Neural-network predictions (not first-principles results).

When the (001) surface of H13C18NCl3O5 (P21) is calculated with ML-r2SCAN meta-GGA, the ionization potential is 5.48 eV.
When the Ag2InGaSe4(101) surface (I-42m) is calculated with ML-r2SCAN meta-GGA, the ionization potential is 5.68 eV.
We ran ML-r2SCAN+rVV10 on the Ge9Te4S16(100) surface (I-4) and found that its ionization potential is 5.82 eV.
When the (130) surface plane of Ca2DyO2(AsO4) (Cmc21) is calculated with ML-r2SCAN meta-GGA (remark: 4f levels left out), the ionization potential is 5.32 eV.
When the (110) surface of NaSrSb (P4/nmm) is calculated with ML-r2SCAN meta-GGA, the ionization potential is 3.17 eV.
When the Ca3Sc10C3N6O15(101) surface (Fmmm) is calculated with ML-r2SCAN meta-GGA, the ionization potential is 4.94 eV.
We ran ML-r2SCAN+U on the SrMo2O4(011) surface (P1) and found that its ionization potential is 3.24 eV.
We ran ML-r2SCAN+rVV10 on the C23H32O6(010) surface (P1) and found that its ionization potential is 5.14 eV.
We ran ML-r2SCAN+D4 on the ScCuI4(001) surface (C2/m) and found that its ionization potential is 5.58 eV.
We ran ML-DFT (PBEsol) on the Pr2W3O12(20-1) surface (C2/c) (remark: 4f levels left out) and found that its ionization potential is 7.71 eV.
We ran ML-r2SCAN meta-GGA on the (01-12) surface of PdHfCl6 (R-3) and found that its ionization potential is 7.61 eV.
When the (001) surface of PbTb2Se4 (P2/m) is calculated with ML-r2SCAN+rVV10 (remark: 4f levels left out), the ionization potential is 4.79 eV.